BaGe3O4 in P-62c / ML-DFT-r2SCAN (remark: without LO-TO splitting) / top optical phonon 698 cm⁻¹